Please note that all values here are machine-learned estimates of the indicated method's results, not actual calculations or measurements. Some random noise has been added.

This section concerns the Nb_i defect immediately neighbouring Ru substituting for Zn in wurtzite ZnO, whose neutral-pair binding energy in ML-predicted HSE06 is 3.7 eV.
We report the ML-predicted HSE06 complex binding energy (sum of the two neutral formation energies minus that of the neutral pair) for Al2O3 (R-3c) containing Ba substituting for Al and one Sc atom in an interstitial position as nearest neighbours as 7.6 eV.
This section concerns interstitial Cu adjacent to one O atom in an interstitial position in ZnS (F-43m), whose binding energy (cost of moving the two defects far apart, all species neutral) in ML-predicted HSE06 is 2.24 eV.
For the nearest-neighbour pair of one W atom in place of a host La atom and the Ti_La substitutional defect in rhombohedral LaAlO3, we find the ML-predicted HSE06 defect binding energy (pair and separate parts all uncharged, positive means bound) to be 0.88 eV.
